Approximate values from a learned model for real and hypothetical materials:

[ML-r2SCAN] sodium metavanadate (NaVO3) (space group Pnma): spin wave (SW) bandwidth WSW = 22 meV
[ML-r²SCAN+U shifted to the HSE06 gap] V4CrH2WO15 (space group P21/c): estimated excess of the optical onset over the energy gap = 0.14 eV